Surrogate-model predictions

Within surrogate HSE06, substitutional Na on the Al site paired with the Sc-on-Al substitution at nearest-neighbour distance in wurtzite AlN in P63mc is found to have a binding energy associated with Na_Al(0) + Sc_Al(0) → Na_Al–Sc_Al(0) of 0.14 eV.